Machine-learning estimates, not calculations

ScPt₃ (100) [Pm3̄m]/WC (101̄0) [P6̄m2] stack / ML-predicted r2SCAN+rVV10 / work of separation W_sep: 5 J/m²
CuS₂ (110) [Pa3̄]/BaTiO₃ (110) [P4mm] stack / ML-predicted r2SCAN+rVV10 (remark: this method failed a lab check: work of separation) / work of separation W_sep: 1.04 J/m²
NiFe₂O₄ (100) [Imma] [spinel (110)]/CsGeI₃ (112̄0) [R3m] stack / ML-predicted r2SCAN+rVV10 / work of separation W_sep: 0.56 J/m²
V₆Si₅ (010) [Ibam]/RbAlF₄ (001) [P4/mbm] stack / ML-predicted r2SCAN+rVV10 (remark: this method failed a lab check: work of separation) / work of separation W_sep: 0.16 J/m²
RbCaF₃ (100) [Pm3̄m]/La₃TaO₇ (110) [Cmcm] stack / ML-predicted r2SCAN+rVV10 / work of separation W_sep: 0.72 J/m²
MgB-terminated MgB₂ (101̄4)–Au (111) interface / ML-predicted r2SCAN+rVV10 (remark: this method has passed no lab check, and failed one on pairs that react) / work of separation W_sep: 2.4 J/m²
P21/c MoO2(010) on Fdd2 PtF4(010) / ML-predicted r2SCAN+rVV10 (remark: this method failed a lab check: work of separation) / work of separation W_sep: 1.7 J/m²
Fddd RuAl2(001) on Cmc21 Bi2GeO5(100) / ML-predicted r2SCAN+rVV10 / work of separation W_sep: 2.27 J/m²
AlInAs₂ (100) [P4̄m2] [zincblende (110)]/Sr₂In₂O₅ (100) [Ima2] stack / ML-predicted r2SCAN+rVV10 / work of separation W_sep: 2.65 J/m²
InSb (100) [F4̄3m]/Na₃OCl (100) [Pm3̄m] stack / ML-predicted r2SCAN+rVV10 / work of separation W_sep: 1.1 J/m²
MoO₂ (100) [P2₁/c]/YCo₅ (101̄0) [P6/mmm] stack / ML-predicted r2SCAN+rVV10 / work of separation W_sep: 2.22 J/m²
R-3m RbHoO2(10-14) on P42/nmc HfO2(100) / ML-predicted r2SCAN+rVV10 / work of separation W_sep: 1.7 J/m²
InSiTe₃ (0001) [P3̄1m]/Tl₂PtCl₆ (111) [Fm3̄m] stack / ML-predicted r2SCAN+rVV10 / work of separation W_sep: 0.32 J/m²
SrTl (111) [Pm3̄m]/GaN (0001)A [P6₃mc] stack / ML-predicted r2SCAN+rVV10 (remark: this method failed a lab check: work of separation) / work of separation W_sep: 2.46 J/m²
Im-3m Mo(100) on P-3m1 CaCd2P2(10-11) / ML-predicted r2SCAN+rVV10 (remark: this method failed a lab check: work of separation) / work of separation W_sep: 2.66 J/m²
Fm-3m RbBr(100) on F-43m YPtSb(110) / ML-predicted r2SCAN+rVV10 / work of separation W_sep: 0.46 J/m²
Ti (0001) [P6₃/mmc]/Ni₃S₂ (011̄2) [R32] stack / ML-predicted r2SCAN+rVV10 / work of separation W_sep: 4 J/m²
ThTe (111) [Pm3̄m]/TiAl (110) [P4/mmm] stack / ML-predicted r2SCAN+rVV10 / work of separation W_sep: 2.04 J/m²
WSi₂ (110)–Sr (001) interface / ML-predicted r2SCAN+rVV10 (remark: this method has passed no lab check, and failed one on pairs that react) / work of separation W_sep: 1.67 J/m²
R-3c Zr3O(0001) on R-3m Ba3P2O8(0001) / ML-predicted r2SCAN+rVV10 (remark: this method failed a lab check: work of separation) / work of separation W_sep: 0.55 J/m²
ZrS₃ (001) [P2₁/m]/TcP₃ (100) [Pnma] stack / ML-predicted r2SCAN+rVV10 / work of separation W_sep: 0.28 J/m²
InSb (110) [F4̄3m]/NdRhO₃ (001) [Pnma] stack / ML-predicted r2SCAN+rVV10 / work of separation W_sep: 1.17 J/m²
LaSe (100) [Fm3̄m]/CuSbS₂ (001) [Pnma] stack / ML-predicted r2SCAN+rVV10 (remark: this method failed a lab check: work of separation) / work of separation W_sep: 1.64 J/m²
ZrIr₃ (100) [Pm3̄m]/Ni₂Si (001) [Pnma] stack / ML-predicted r2SCAN+rVV10 / work of separation W_sep: 4.82 J/m²
V₃Sb (100) [Pm3̄n]/Ca₂Ge (001) [Pnma] stack / ML-predicted r2SCAN+rVV10 (remark: this method failed a lab check: work of separation) / work of separation W_sep: 1.82 J/m²
VRh₃ (111) [Pm3̄m]/NdAlO₃ (0001) [R3̄c] stack / ML-predicted r2SCAN+rVV10 (remark: this method failed a lab check: work of separation) / work of separation W_sep: 1.63 J/m²
Au (110) [Fm3̄m]/Cu₃Sn (100) [Pmmn] stack / ML-predicted r2SCAN+rVV10 / work of separation W_sep: 2.38 J/m²
Ti₅Si₃ (0001) [P6₃/mcm]/SrH₂ (001) [Pnma] stack / ML-predicted r2SCAN+rVV10 (remark: this method failed a lab check: work of separation) / work of separation W_sep: 1.74 J/m²
YPd₃ (100) [Pm3̄m]/FeSe₂ (101) [Pnnm] stack / ML-predicted r2SCAN+rVV10 (remark: this method failed a lab check: work of separation) / work of separation W_sep: 2.34 J/m²
TiNiSn (100) [F4̄3m]/NaBr (100) [Fm3̄m] stack / ML-predicted r2SCAN+rVV10 / work of separation W_sep: 0.8 J/m²
LaCu₂ (101̄1) [P6/mmm]/YSi (111) [Cmcm] stack / ML-predicted r2SCAN+rVV10 / work of separation W_sep: 1.95 J/m²
Sr-terminated SrZrO₃ (101)–NiAl (110) interface / ML-predicted r2SCAN+rVV10 (remark: this method failed a lab check: a work of adhesion's change between two substrates) / work of separation W_sep: 1.44 J/m²